Ge₅Mg₂O₁₈Sr₉ (I4̄) | ML-DFT-HSE06 | high-frequency dielectric constant 3.64